Properties predicted by machine learning for possibly hypothetical materials:

* KTa2Sb2O6 [P4/mmm], (001) surface: ML-BEEF-vdW, on RPBE's structures H adsorption energy (BEEF-vdW) 0.17 eV